- Rb₇Mn₂I₁₁ (Cc): ML-r2SCAN+U+rVV10 formation energy -1.45 eV per atom
- single-layer MoSi₂N₄ in contact with Bi(0001): ML-r2SCAN+rVV10 unrelaxed work of separation 0.24 J/m²
- Sn₃Os on an amorphous Al₂O₃ substrate: ML-DFT (r2SCAN) (remark: a learned potential made the glass; this method failed a lab check) effective work function 4.29 eV
- Zn₂TeSe (Cm), Ga atom occupying a Zn lattice site (Ga_Zn): ML-r2SCAN+rVV10 with HSE06 band edges (remark: further charges may be stable) transition level above valence band (0/-1) 1.94 eV
- SrTi₂O₅ (Pnma): ML-r2SCANh electronic permittivity 3.99
- amorphous Y85Al15 oxynitride with 6% N: ML-r2SCAN+rVV10 (remark: a learned potential made the glass) Young's modulus 113 GPa
- CaZr2AgIn2 (P4/mmm): ML-DFT-PBEsol formation energy -0.29 eV per atom
- Si₀.₆₉Mg₀.₁₉Ca₀.₁₂Ox glass: ML-DFT (r2SCAN) (remark: a learned potential made the glass) formation energy -2.97 eV/atom
- amorphous Si50Mg43La7 oxynitride with 15% N: ML-r2SCAN+rVV10 (remark: a learned potential made the glass) formation energy -2.75 eV/atom
- zirconium triiodide (ZrI₃) (Pmmn), (010) face: ML-r2SCAN+rVV10 surface energy 0.13 J/m²
- BCNH glass (atomic ratio B:C:N:H = 8:80:9:3, 2.925 g/cm3): ML-r2SCAN+rVV10 (remark: a learned potential made the glass) formation energy 0.44 eV/atom
- Fe₇B₂Sb₇Te₇S₃ (P2₁): ML-GW (G₀W₀@r2SCAN) predicted band gap 0.59 eV
- BaAl₂GeS₆ (P1): ML-DFT (r2SCAN) predicted band gap 3.23 eV
- rubidium tetracyanoborate (RbBC₄N₄) (I4₁/a), B–Rb exchange defect, charge: 0: ML-DFT (r2SCAN) energy to exchange two nearby atoms 6.58 eV
- silicon-tellurium glass (25 at.% Si and 75 at.% Te): ML-r2SCAN+D3 (remark: a learned potential made the glass) predicted gap without tail states 1.25 eV
- Fm3̄m Ag(111) deposited on I4/mmm Ba₄Sb₂O(001): ML-r2SCAN+rVV10 with HSE06 band edges (remark: this method failed a lab check) electron barrier 0.15 eV
- Ba₃Ge₂Si (Pnma): ML-DFT (r2SCAN) predicted band gap 0.00 eV
- HfZrSiOx glass (Hf:Zr:Si = 73:16:11): ML-DFT (r2SCAN) (remark: a learned potential made the glass) static dielectric constant 17.8
- KH₃PO₃F (P2₁/c): ML-DFT (r2SCAN) mean electron effective mass 1.05 electron masses
- single-layer BiOCl in contact with CuZn(110): ML-r2SCAN+rVV10 with HSE06 band edges (remark: this method failed a lab check) electron barrier -0.12 eV
- BaNi2 (P21/m), (10-2) surface: ML-RPBE adsorption energy of H by RPBE -0.46 eV
- Cu2CdSiTeSe3 (Cm), P on Te's site, in the growth that favours it most: ML-r2SCAN with HSE06 band edges (remark: further charges may be stable) formation energy with Fermi level in mid gap 0.82 eV
- Na2RaSiO4 (C2/m): ML-DFT (r2SCAN) (remark: without LO-TO splitting) highest zone-center phonon frequency 925 cm⁻¹
- K2Zn3GeP4 (C222): ML-r2SCAN+rVV10 hole mass 0.57 m_e
- Fe₃Sn on an amorphous ZrO₂ substrate: ML-DFT (r2SCAN) (remark: a learned potential made the glass) unrelaxed work of separation 0.45 J/m²
- Mn₃Nb₄(N₂H₄)₂(OH)₂S₈ (001) surface (P1̄), from the bulk band edges: ML-r2SCAN+rVV10 ionization potential 4.84 eV
- PbAl4O7 (Ima2), at 300 K: ML-DFT (r2SCAN) isotopically pure lattice thermal conductivity 3.5 W/(m K)
- Y₂Ir₅B₂ (0001) surface (R3̄m): ML-RPBE adsorption energy of N by RPBE -0.71 eV
- beta-tin tetraborate, N atom occupying an O lattice site (N_O), at the defect's most favorable μ limit: ML-r2SCAN with HSE06 band edges (remark: further charges may be stable) formation energy with Fermi level in mid gap 0.63 eV
- Cu3PtO6 (R3): ML-DFT (r2SCAN) resistivity at 300 K 74 μΩ cm
- Y₈Hg₃Te₄AuSe₆ (P3m1): ML-hybrid DFT (HSE06) predicted band gap 0.00 eV
- BaSrLa₄O₈ (110) surface (Pmc2₁), from the bulk band edges: ML-hybrid DFT (HSE06) ionization potential 4.93 eV